Crystal	Functional	Remark	DC dielectric constant
amorphous magnesium titanium aluminum boron oxide (Ti/(Mg+Ti+Al+B) = 0.13, Al/(Mg+Ti+Al+B) = 0.1, B/(Mg+Ti+Al+B) = 0.09)	ML-DFT (r2SCAN)	a learned potential made the glass	11.1
a-Se-S-Ga (23 at.% S and 9 at.% Ga, balance Se)	ML-DFT (r2SCAN)	a learned potential made the glass	8.2